Surrogate-model predictions

cubic LaPb3(100) grown on α-ThSiO4(110)
functional: ML-r²SCAN+rVV10
remark: this method failed a lab check: work of separation
work of separation (WoS): 0.95 J/m2

tetragonal CuAlS2(110) grown on monoclinic AlNbO4(110)
functional: ML-r²SCAN+rVV10
work of separation (WoS): 1.15 J/m2

cubic ZnSe(100) grown on cubic ScF3(100)
functional: ML-r²SCAN+rVV10
work of separation (WoS): 0.87 J/m2

perovskite Ti3AlC(100) grown on rhombohedral NaYS2(0001)
functional: ML-r²SCAN+rVV10
remark: this method failed a lab check: work of separation
work of separation (WoS): 0.53 J/m2

trigonal ZrTe2(0001) grown on rhombohedral CaSnF6(01-12)
functional: ML-r²SCAN+rVV10
remark: this method failed a lab check: work of separation
work of separation (WoS): 0.15 J/m2

tetragonal BaNb4O6(001) grown on anti-Ruddlesden–Popper Ca4Bi2O(001)
functional: ML-r²SCAN+rVV10
remark: this method failed a lab check: work of separation
work of separation (WoS): 0.95 J/m2

Fm-3m HoS(100) on Cmcm La3TaO7(100)
functional: ML-r²SCAN+rVV10
remark: this method failed a lab check: work of separation
work of separation (WoS): 1.01 J/m2

cubic LiBr(100) grown on perovskite NdScO3(100)
functional: ML-r²SCAN+rVV10
work of separation (WoS): 0.67 J/m2

P4/mmm NbIr(101) on P-3m1 La2O3(01-11)
functional: ML-r²SCAN+rVV10
remark: this method failed a lab check: work of separation
work of separation (WoS): 1.67 J/m2

F-43m ZnS(110) on P-3m1 CaMg2As2(0001)
functional: ML-r²SCAN+rVV10
work of separation (WoS): 0.77 J/m2

cubic SrHg(100) grown on L12 ThRh3(110)
functional: ML-r²SCAN+rVV10
work of separation (WoS): 2.98 J/m2

tetragonal MoO2(101) grown on δ-Ni2Si(001)
functional: ML-r²SCAN+rVV10
work of separation (WoS): 2.55 J/m2